Surrogate-model predictions

wurtzite GaN in P63mc, C_i-Li_i pair by ML-predicted HSE06 (remark: shallow levels aren't counted) -> E_C − ε(+3/+2) 2.57 eV
β-Ga2O3, Mn_Ga-S_O complex by estimated HSE06 (remark: shallow levels aren't counted) -> +2/+1 thermodynamic level below the CBM 2.55 eV